Predictions of a model fitted to DFT for real and hypothetical materials (not simulated directly):

La-Y-Al compound LaY3Al8 (space group R3m, no. 160) by ML-r2SCAN meta-GGA => plasma frequency 3.40 eV